YAl3Zn2Ni10 (space group P312, #149) | ML-DFT-r2SCAN | plasma frequency 3.07 eV